ML estimates.

Compound & Symmetry & System & Method & Diffusion barrier [eV] \\
\hline
Zn2CuO3 & Immm, #71 & Zn_i diffusion, ion charge: 2, path: the easiest & ML-r²SCAN on a learned potential's paths & 0.31 \\